Machine-learning estimates, not calculations

## monoclinic HfO2 [P21/c], titanium in place of one hafnium atom next to a Be_i interstitial
ML-predicted HSE06 results
remark: shallow levels aren't counted
transition level above valence band (+1/0): 4.53 eV

## 3C-SiC [F-43m], nearest-neighbour pair of the Pd_Si substitutional defect and a single S atom replacing C
estimated HSE06 results
binding energy for E_F pinned at the valence band's top: 0.35 eV

## α-quartz SiO2, As_Si-B_Si pair
ML-estimated HSE06 results
binding energy of the 0 complex: 1.44 eV

## α-Al2O3, extra H atom between lattice sites next to one Na atom in place of a host Al atom
surrogate HSE06 results
remark: shallow levels aren't counted
(0/-1) level measured from the valence band maximum: 1.19 eV